Gd$_{5}$Pb$_{3}$(111) [I4/mcm, tetragonal] by ML-r2SCAN+rVV10 → surface energy per unit area 1.13 J/m^2